# Output of a DFT surrogate for possibly hypothetical materials (not simulated directly)

tetragonal RhNb$_4$Sb$_4$(001) surface (space group No. 87); ML-RPBE; RPBE adsorption energy of H -0.19 eV
Sc6FeBi2 (space group P-62m), (11-20) surface; ML-RPBE; RPBE adsorption energy of H -1.01 eV